Crystal  Functional  Result
MoSe₂(0001)/NaYS₂(10-11) heterojunction, fit 3  ML-r2SCAN+rVV10 with HSE06 band edges  VBO (MoSe₂ − NaYS₂) 0.71 eV
CsAgO(110)/Cu₂ZnSnS₄(001) heterojunction, fit 2  ML-r2SCAN+rVV10 with HSE06 band edges  VBO (CsAgO − Cu₂ZnSnS₄) -0.95 eV
Sr₃V₂O₈(0001)/BaZnO₂(10-10) heterojunction  ML-r2SCAN+rVV10 with HSE06 band edges  VBO (Sr₃V₂O₈ − BaZnO₂) -1.21 eV
Pnma Ca2GeO4(010) on Cmc21 Ge2ON2(010)  ML-r2SCAN+rVV10 with HSE06 band edges  VBO (Ca₂GeO₄ − Ge₂ON₂) -0.54 eV